Estimates for ideal, clean interfaces

estimated r²SCAN+rVV10 predicts that the TiSi(001) [Pnma]/WTe<sub>2</sub>(001) [Pmn2<sub>1</sub>] interface has a separation work of 0.9 J m⁻². estimated r²SCAN+rVV10 predicts that the Hf<sub>3</sub>Si<sub>2</sub>(110) [P4/mbm]/Fe<sub>3</sub>Al<sub>2</sub>Si<sub>4</sub>(001) [Cmcm] interface has a separation work of 4.25 J m⁻². estimated r²SCAN+rVV10 gives Pnma MoGe2(001) on Pm-3m FeCo(110) a separation work of 3.61 J m⁻². estimated r²SCAN+rVV10 predicts that the PdHg(111) [P4/mmm]/FePt(101) [P4/mmm] interface has a separation work of 2.61 J m⁻².